Surrogate-model predictions

| compound | case | method | remark | result |
|---|---|---|---|---|
| monoclinic HfO2 | vacancy-mediated S diffusion on the O sublattice, 2- charge state | ML-DFT (r2SCAN) | - | migration barrier 3.41 eV |
| bixbyite In2O3 | Al–Fe defect pair (Al_{In}–Fe_{In}) | estimated hybrid DFT (HSE06) | shallow levels aren't counted | (+1/+2) thermodynamic transition level above the valence band edge 0.27 eV |
| 3C-SiC | N interstitial migration, 1- charge state | ML-hybrid DFT (HSE06) | - | migration barrier 2.42 eV |
| c-BAs | Fe–W defect pair (Fe_{B}–W_{B}) | estimated hybrid DFT (HSE06) | shallow levels aren't counted | (-1/0) thermodynamic transition level above the valence band edge 1.65 eV |